Surrogate-model predictions

When Ba on Si's site next to C on N's site in beta-Si3N4 (P63/m) is calculated with ML-HSE06, the binding energy of the neutral pair is 1.78 eV.
We ran ML-HSE06 on Te on the Si sublattice adjacent to an interstitial Co atom in diamond cubic Si (Fd-3m) and found that its complex binding energy, Te_Si(+2) + Co_i(+1) → Te_Si–Co_i(+3) is -0.83 eV.
When the W_Sn substitutional defect directly beside the In-on-Sn substitution in rutile SnO2 (P42/mnm) is calculated with ML-HSE06, the binding energy (Fermi level at mid-gap) is 1.11 eV.
We ran estimated HSE06 on a nickel interstitial beside potassium substituting for gallium in zinc-blende GaAs (F-43m) and found that its binding energy (positive if they attract) (between neutral defects) is 0.95 eV.